Estimated by a model fitted to DFT

1. BaPd (010) on top of RuAl (100): ML-predicted r²SCAN+rVV10 work of interfacial separation 2.23 J m-2
2. HoTe (100) on top of Ca₃SnO (100): ML-predicted r²SCAN+rVV10 (remark: this method failed a lab check: work of separation) work of interfacial separation 0.84 J m-2
3. SiTe₂ (0001) on top of Ta₂B (101): ML-predicted r²SCAN+rVV10 work of interfacial separation 2.88 J m-2
4. BaF₂ (111) on top of hexagonal ZnS (101̄0) [4H polytype]: ML-predicted r²SCAN+rVV10 work of interfacial separation 0.44 J m-2
5. AgBr (100) on top of CaS (100): ML-predicted r²SCAN+rVV10 work of interfacial separation 1 J m-2
6. DyH₂ (111) on top of Ca₂ZnN₂ (110): ML-predicted r²SCAN+rVV10 (remark: this method failed a lab check: work of separation) work of interfacial separation 1.11 J m-2
7. P63mc AlN(10-10) on I4/mcm SrS2(100): ML-predicted r²SCAN+rVV10 work of interfacial separation 0.94 J m-2
8. TmTl (100) on top of MgO (100): ML-predicted r²SCAN+rVV10 (remark: this method failed a lab check: work of separation) work of interfacial separation 0.83 J m-2
9. Im-3m Na(100) on Fm-3m NiSi2(110): ML-predicted r²SCAN+rVV10 work of interfacial separation 1.26 J m-2
10. Gd₂BiO₂ (101) on top of Sb₂Te₃ (0001): ML-predicted r²SCAN+rVV10 (remark: this method failed a lab check: work of separation) work of interfacial separation 0.58 J m-2
11. TaSb₂ (001) on top of Na₂PtO₂ (001): ML-predicted r²SCAN+rVV10 (remark: this method failed a lab check: work of separation) work of interfacial separation 1.03 J m-2
12. PaAs (100) on top of CuAu₃ (111): ML-predicted r²SCAN+rVV10 work of interfacial separation 2.04 J m-2
13. PrBr₃ (101̄0) on top of Ba₂PCl (0001): ML-predicted r²SCAN+rVV10 work of interfacial separation 0.56 J m-2
14. Pm-3m ScRh3(111) on R-3m Ba2PCl(0001): ML-predicted r²SCAN+rVV10 (remark: this method failed a lab check: work of separation) work of interfacial separation 0.77 J m-2
15. MoSi₂ (110) on top of GaSb (111)A: ML-predicted r²SCAN+rVV10 (remark: this method failed a lab check: work of separation) work of interfacial separation 1.63 J m-2
16. Ta₅Si₃ (110) on top of Th (100): ML-predicted r²SCAN+rVV10 work of interfacial separation 3.16 J m-2
17. Ni₂Si (101) on top of Pd₄S (110): ML-predicted r²SCAN+rVV10 work of interfacial separation 3.75 J m-2
18. NbPd₃ (001) on top of PtSn₂ (111): ML-predicted r²SCAN+rVV10 work of interfacial separation 2.55 J m-2
19. Cu₃VS₄ (110) on top of TlAlF₄ (001): ML-predicted r²SCAN+rVV10 work of interfacial separation 0.41 J m-2
20. VTc (110) on top of ZnSiN₂ (010): ML-predicted r²SCAN+rVV10 (remark: this method failed a lab check: work of separation) work of interfacial separation 2.99 J m-2
21. monoclinic MoO₂ (010) on top of SrTl (110): ML-predicted r²SCAN+rVV10 work of interfacial separation 1.48 J m-2
22. P6/mmm LaZn5(10-10) on P63/mmc PtSb(10-10): ML-predicted r²SCAN+rVV10 work of interfacial separation 2.54 J m-2
23. P63/mmc Ta2GaC(0001) on I4/mcm W2B(001): ML-predicted r²SCAN+rVV10 work of interfacial separation 5.96 J m-2
24. Hf (0001) on top of GaSb (111)A: ML-predicted r²SCAN+rVV10 (remark: this method failed a lab check: work of separation) work of interfacial separation 2.46 J m-2
25. Fd-3m YNi2(100) on Fm-3m NaBr(110): ML-predicted r²SCAN+rVV10 (remark: this method failed a lab check: work of separation) work of interfacial separation 0.7 J m-2
26. P-3m1 MgBr2(0001) on Cmcm Ca3VN3(010): ML-predicted r²SCAN+rVV10 work of interfacial separation 0.37 J m-2
27. W₂C (010) on top of Te₂O₅ (100): ML-predicted r²SCAN+rVV10 (remark: this method failed a lab check: work of separation) work of interfacial separation 4.14 J m-2
28. I-4 Zr3Te(110) on Fm-3m Co2MnGe(110): ML-predicted r²SCAN+rVV10 work of interfacial separation 4.04 J m-2
29. Nb (110) on top of FePt (001): ML-predicted r²SCAN+rVV10 work of interfacial separation 5.58 J m-2
30. Ti (0001) on top of Ti₆O (0001): ML-predicted r²SCAN+rVV10 work of interfacial separation 4.71 J m-2
31. F-43m YNiBi(110) on I-42d CuAlS2(110): ML-predicted r²SCAN+rVV10 work of interfacial separation 1.05 J m-2
32. Fm-3m Yb(111) on Pm-3m TmTl(111): ML-predicted r²SCAN+rVV10 work of interfacial separation 1.77 J m-2